Crystal	Method	Result
Cmcm BaZnOS(001) on Fm-3m Li2S(111)	ML-r2SCAN+rVV10 with HSE06 band edges	valence-band offset (BaZnOS minus Li2S) 0.84 eV
hexagonal AgAlO2(10-10)/rhombohedral YI3(0001)	ML-r2SCAN+rVV10 with HSE06 band edges	valence-band offset (AgAlO2 minus YI3) 0.25 eV
cubic AgCl(110)/monoclinic Te2O5(10-1), fit 2	ML-r2SCAN+rVV10 with HSE06 band edges	valence-band offset (AgCl minus Te2O5) 1.88 eV
cubic MgTe2(110)/cubic BaSnO3(100)	ML-r2SCAN+rVV10 with HSE06 band edges	valence-band offset (MgTe2 minus BaSnO3) 2.62 eV